interface between a-Be0.8Ge0.2O1.03N0.11 and GaN
functional: ML-r²SCAN with hybrid band edges
remark: a learned potential made the glass; this method failed a lab check
electron barrier: 2.07 eV

interface between a-Y0.9Ge0.1O1.55 and Ge7Sn
functional: ML-r²SCAN with hybrid band edges
remark: a learned potential made the glass; this method failed a lab check
electron barrier: 2.86 eV

interface between a-Ta0.8Nb0.2O1.52N0.65 and GaN
functional: ML-r²SCAN with hybrid band edges
remark: a learned potential made the glass; this method failed a lab check
electron barrier: 0.44 eV

interface between a-Sm0.7Nb0.3O1.8 and 4H-SiC
functional: ML-r²SCAN with hybrid band edges
remark: a learned potential made the glass; this method failed a lab check; 4f levels left out
electron barrier: -0.16 eV

interface between a-Sr0.8Hf0.2O1.2 and GaAs
functional: ML-r²SCAN with hybrid band edges
remark: a learned potential made the glass; this method failed a lab check
electron barrier: 1.49 eV

interface between a-Si0.6Ga0.4O1.54N0.17 and GaN
functional: ML-r²SCAN with hybrid band edges
remark: a learned potential made the glass; this method failed a lab check
electron barrier: 2.30 eV

amorphous Zn0.7Zr0.3O1.3 on GaN
functional: ML-r²SCAN with hybrid band edges
remark: a learned potential made the glass; this method failed a lab check
electron barrier: 0.32 eV

interface between a-BeSiO3 and monolayer WSe2
functional: ML-r²SCAN with hybrid band edges
remark: a learned potential made the glass; this method failed a lab check
electron barrier: 2.35 eV

interface between a-Ta0.5Zr0.5O1.07Hf0.12 and GaN
functional: ML-r²SCAN with hybrid band edges
remark: a learned potential made the glass; this method failed a lab check
electron barrier: 0.83 eV

interface between a-Ti0.9In0.1O1.95 and GaN
functional: ML-r²SCAN with hybrid band edges
remark: a learned potential made the glass; this method failed a lab check
electron barrier: 0.54 eV

amorphous Al0.7Ta0.3O1.8 on monolayer WSe2
functional: ML-r²SCAN with hybrid band edges
remark: a learned potential made the glass; this method failed a lab check
electron barrier: 1.02 eV

interface between a-Al2Ge2O7 and 4H-SiC
functional: ML-r²SCAN with hybrid band edges
remark: a learned potential made the glass; this method failed a lab check
electron barrier: 0.30 eV

interface between a-HfSnO4 and monolayer WSe2
functional: ML-r²SCAN with hybrid band edges
remark: a learned potential made the glass; this method failed a lab check
electron barrier: -0.51 eV

interface between a-B0.7Al0.3O1.5 and GaN
functional: ML-r²SCAN with hybrid band edges
remark: a learned potential made the glass; this method failed a lab check
electron barrier: 4.30 eV

interface between a-B0.6Sc0.4O1.5 and 4H-SiC
functional: ML-r²SCAN with hybrid band edges
remark: a learned potential made the glass; this method failed a lab check
electron barrier: 1.84 eV

amorphous Ge0.7Hf0.3O2 on 4H-SiC
functional: ML-r²SCAN with hybrid band edges
remark: a learned potential made the glass; this method failed a lab check
electron barrier: 0.35 eV